crystal; space group; theory; lowest plasma frequency [eV]
Ag2 Be4 Ir3 Sc2; Fmmm; ML-r2SCAN; 3.26
Co1 S6 Zr2; C2/m; ML-r2SCAN+rVV10; 0.49